Within ML-r²SCAN, La3Pt2In3 (P-62m) is found to have a shear modulus of elasticity of 26.7 GPa.

La4InSb2 (I-42d) was studied in ML-r²SCAN, where its shear modulus of elasticity equals 24.9 GPa.